{"formula": "Ru₂Si(010) (Pnma) on SrF₂(110) (Fm3̄m), coincidence cell 2", "xc": "ML-r2SCAN+rVV10", "remark": "this method failed a lab check", "work of separation [J/m²]": 0.59}
{"formula": "Ag2HgSiTe4", "sg": "I-4", "case": "(110) surface", "xc": "an ML model of the study of adsorption in HSE06 (starting from r2SCAN+rVV10's structures)", "adsorption energy of S by HSE06 [eV]": 0.09}